# Estimates from a network trained on simulations

With ML-r2SCAN+rVV10, we obtain for CaSc20GaTe40 (Immm) a plasma frequency of 1.75 eV.

Calculations on bilayer NbOsSe4 with ML-r2SCAN+rVV10 (remark: this method failed a lab check) yield a work of separation of 0.366 J/m².